formula & symmetry & case & theory & remark & result \\
\hline
HfSe$_2$S & P2$_1$/m & (001) face & ML-r²SCAN+rVV10 & - & ionization potential 5.78 eV \\
PrPoCl & P4/nmm & - & ML-HSE & - & electronic permittivity 8.7 \\
ScVAl2B8 & P-31m & - & ML-r²SCAN & - & formation energy -0.47 eV/atom \\
Ru$_2$Bi$_4$VMg$_4$Ba$_2$ & P$\bar{3}$m1 & - & ML-r²SCAN & - & bulk modulus 50.9 GPa \\
Dy2Mo3O12 & Pba2 & Zn on Dy's site, in the growth that favours it most & ML-r²SCAN with HSE06 band edges & further charges may be stable & formation energy with Fermi level in mid gap 1.56 eV \\
Ir$_2$AlNb$_3$Y$_6$ & C222$_1$ & (011) face & ML-r²SCAN & - & work function 3.14 eV \\
Co$_2$Zn$_5$Hf$_3$ & Immm & - & ML-r²SCAN & - & predicted band gap 0.00 eV \\
Pd$_2$P$_3$O & Pma2 & - & ML-r²SCAN+rVV10 & - & bulk modulus 87 GPa \\
Zn$_{0.125}$Cd$_{0.1875}$Mg$_{0.6875}$S/Zn$_{0.1875}$Mg$_{0.8125}$S on a (001) GaAs substrate & - & - & ML-HSE06 with spin–orbit coupling & this method failed a lab check & electron barrier from the first layer into the second 0.31 eV \\
Ni$_2$BaS$_3$ & P4$_1$2$_1$2 & - & ML-r²SCAN & - & electron effective mass 1.54 m_e \\
Fe4B6O13 & Cc & - & ML-HSE & - & formation energy -2.19 eV/atom \\
Nb15O37 & C2/m & - & ML-r²SCAN & without LO-TO splitting & highest zone-center phonon 959 cm-1 \\